Approximate values from a learned model (not simulated directly).

ML-HSE06 run on trigonal As5Cs2O15Sc in P3_221, trigonal finished: estimated bandgap = 5.18 eV
ML-HSE06 run on monoclinic CuHgInTe3 in P2_1, monoclinic finished: estimated bandgap = 0.73 eV
ML-HSE06 run on triclinic C14H10N4O6S in P-1, triclinic finished: estimated bandgap = 2.64 eV
ML-HSE06 run on orthorhombic O4SnTi in Pbcn, orthorhombic finished: estimated bandgap = 4.06 eV
ML-HSE06 run on monoclinic BaCu2S2Te in Cc, monoclinic finished: estimated bandgap = 0.00 eV
ML-HSE06 run on monoclinic CsNbO8P2 in C2/m, monoclinic finished: estimated bandgap = 4.26 eV
ML-HSE06+D3 run on monoclinic NiNpRbSe3 in P2_1/m, monoclinic finished: estimated bandgap = 0.29 eV
ML-HSE06 run on K6AsS5I in Cc finished: estimated bandgap = 2.66 eV
ML-HSE06 run on orthorhombic Ca3F29K13Mg6 in Pmm2, orthorhombic finished: estimated bandgap = 2.10 eV
ML-HSE06 run on monoclinic GdLiPaS3 in P2_1/m, monoclinic finished: estimated bandgap = 0.07 eV
ML-HSE06 run on Na2NiS2 in Cmc21 finished: estimated bandgap = 2.43 eV
ML-HSE06 run on orthorhombic GdIn13Se21 in C222, orthorhombic finished: estimated bandgap = 1.47 eV
ML-GW (G0W0@r2SCAN) run on tetragonal InLi2O4 in I4_1/a, tetragonal finished: estimated bandgap = 3.53 eV
ML-GW (G0W0@r2SCAN) run on triclinic LaN2OV in P1, triclinic finished: estimated bandgap = 1.49 eV
ML-HSE06 run on monoclinic In4Sc3Se20Sr8Y in P2_1/c, monoclinic finished: estimated bandgap = 2.34 eV
ML-G0W0 with spin-orbit coupling run on orthorhombic O5TiY2 in Pnma, orthorhombic finished: estimated bandgap = 5.84 eV
ML-DD-RSH-CAM with spin-orbit coupling run on cubic BKNiO3 in P2_13, cubic finished: estimated bandgap = 7.37 eV
ML-HSE06 run on TlClO4 in Pnma finished: estimated bandgap = 6.33 eV
ML-HSE06 run on trigonal LaO6PdTe in P-31c, trigonal finished: estimated bandgap = 2.27 eV
ML-HSE06 run on rhombohedral B2O8SnSrZr in R-3, rhombohedral finished: estimated bandgap = 6.06 eV
ML-HSE06 run on monoclinic MnO6Sm2Zn in P2_1/c, monoclinic (remark: 4f levels left out) finished: estimated bandgap = 3.59 eV
ML-HSE06 run on TlPHS3 in C2/m finished: estimated bandgap = 2.80 eV
ML-HSE06 run on triclinic HIn2K6NS5 in P1, triclinic finished: estimated bandgap = 3.15 eV
ML-HSE06 run on CsSc3O5 in R-3m finished: estimated bandgap = 5.10 eV
ML-HSE06 run on AgMn2Te4 in Fd-3m finished: estimated bandgap = 0.00 eV
ML-HSE06 run on hexacelsian (Al2BaO8Si2) in P-3, trigonal finished: estimated bandgap = 6.64 eV
ML-HSE06 run on Sr14Li2Sc3Bi3Te6 in Cc finished: estimated bandgap = 0.24 eV
ML-HSE06 run on orthorhombic AuBaCrSSe2 in Cmcm, orthorhombic finished: estimated bandgap = 0.88 eV
ML-HSEsol run on SrCd3Zn12Te16 in I-4m2 finished: estimated bandgap = 1.90 eV
ML-HSE06 run on hexagonal AsH7HfIn2 in P-6m2, hexagonal finished: estimated bandgap = 1.29 eV
ML-HSE06 run on OsSSe in P21/c finished: estimated bandgap = 1.09 eV
ML-HSE06 run on SrAu2F8 in P-1 finished: estimated bandgap = 4.39 eV